# Output of a DFT surrogate for known or invented materials (not first-principles results)

[ML-r²SCAN] La3Cu4Ga2 (C2/m): hyperbolic window width = 0.000 eV
[ML-r²SCAN] Ni4In3Sn (Fm-3m): volumetric mass density = 9.4 g/cc